Machine-learning estimates for materials that may not exist (not first-principles results):

ML-r2SCAN+rVV10 gives K4GeSe4 (space group No. 62) an estimated band-gap energy of 2.30 eV.